ML-r2SCAN with HSE06's shift gives amorphous silicon aluminum oxynitride (Si0.55Al0.45O0.484N0.861) (remark: a learned potential made the glass; this method failed a lab check) an estimated Tauc band gap of 4.82 eV. ML-r2SCAN with HSE06's shift gives amorphous Sb0.56S0.3Ge0.08Se0.06 (remark: a learned potential made the glass; this method failed a lab check) an estimated Tauc band gap of 0.51 eV. ML-r2SCAN with HSE06's shift predicts that amorphous Ge0.53Te0.32As0.12Se0.03 (remark: a learned potential made the glass; this method failed a lab check) has an estimated Tauc band gap of 0.35 eV. ML-r2SCAN with HSE06's shift gives amorphous Ta45La35Nb20 oxide (remark: a learned potential made the glass; this method failed a lab check) an estimated Tauc band gap of 4.68 eV. ML-r2SCAN with HSE06's shift gives amorphous Pt80La20 oxide (remark: a learned potential made the glass; this method failed a lab check) an estimated Tauc band gap of 3.69 eV. ML-r2SCAN with HSE06's shift predicts that amorphous Ta73Hf16P11 oxide (remark: a learned potential made the glass; this method failed a lab check) has an estimated Tauc band gap of 4.77 eV. ML-r2SCAN with HSE06's shift gives amorphous As0.31Ge0.29S0.25Nb0.15 (remark: a learned potential made the glass; this method failed a lab check) an estimated Tauc band gap of 1.04 eV. ML-r2SCAN with HSE06's shift gives amorphous hafnium titanium oxynitride (Hf0.56Ti0.44O1.333N0.444) (remark: a learned potential made the glass; this method failed a lab check) an estimated Tauc band gap of 3.36 eV. ML-r2SCAN with HSE06's shift predicts that amorphous Si0.45Zn0.35Hf0.2O1.65 (remark: a learned potential made the glass; this method failed a lab check) has an estimated Tauc band gap of 5.01 eV. ML-r2SCAN with HSE06's shift gives amorphous Ge12Si7Se69S12 (remark: a learned potential made the glass; this method failed a lab check) an estimated Tauc band gap of 1.75 eV. ML-r2SCAN with HSE06's shift gives amorphous Te0.41C0.39Se0.2 (remark: a learned potential made the glass; this method failed a lab check) an estimated Tauc band gap of 1.26 eV. ML-r2SCAN with HSE06's shift gives amorphous Te56Hf28Ta16 oxide (remark: a learned potential made the glass; this method failed a lab check) an estimated Tauc band gap of 3.86 eV. ML-r2SCAN with HSE06's shift gives amorphous Sn56Si23Y13Sb8 oxide (remark: a learned potential made the glass; this method failed a lab check) an estimated Tauc band gap of 3.21 eV. ML-r2SCAN with HSE06's shift predicts that amorphous Ti0.55La0.2Si0.15K0.1O1.75 (remark: a learned potential made the glass; this method failed a lab check) has an estimated Tauc band gap of 4.35 eV. ML-r2SCAN with HSE06's shift predicts that amorphous Ta0.49Al0.24Zn0.21Zr0.06O1.92 (remark: a learned potential made the glass; this method failed a lab check) has an estimated Tauc band gap of 4.85 eV. ML-r2SCAN with HSE06's shift gives amorphous Si0.43Y0.32Zn0.25O1.59 (remark: a learned potential made the glass; this method failed a lab check) an estimated Tauc band gap of 5.16 eV. ML-r2SCAN with HSE06's shift gives amorphous Si0.41Zr0.35La0.24O1.88 (remark: a learned potential made the glass; this method failed a lab check) an estimated Tauc band gap of 5.66 eV. ML-r2SCAN with HSE06's shift gives amorphous Ta0.56S0.44 (remark: a learned potential made the glass; this method failed a lab check) an estimated Tauc band gap of 2.76 eV. ML-r2SCAN with HSE06's shift predicts that amorphous Sn53Ga40Zn7 oxide (remark: a learned potential made the glass; this method failed a lab check) has an estimated Tauc band gap of 2.46 eV. ML-r2SCAN with HSE06's shift gives amorphous B0.8Si0.2O1.6 (remark: a learned potential made the glass; this method failed a lab check) an estimated Tauc band gap of 8.07 eV. ML-r2SCAN with HSE06's shift gives SiO2-TiO2-Nb2O5-HfO2 glass (molar ratio 39.8:30.7:13.6:15.9) (remark: a learned potential made the glass; this method failed a lab check) an estimated Tauc band gap of 4.40 eV. ML-r2SCAN with HSE06's shift predicts that amorphous silicon strontium sodium oxynitride (Si0.66Sr0.23Na0.11O1.167N0.292) (remark: a learned potential made the glass; this method failed a lab check) has an estimated Tauc band gap of 5.35 eV. ML-r2SCAN with HSE06's shift gives amorphous O0.73S0.2Ti0.07 (remark: a learned potential made the glass; this method failed a lab check) an estimated Tauc band gap of 3.83 eV. ML-r2SCAN with HSE06's shift predicts that amorphous Te0.41Ag0.35W0.24 (remark: a learned potential made the glass; this method failed a lab check) has an estimated Tauc band gap of 1.25 eV.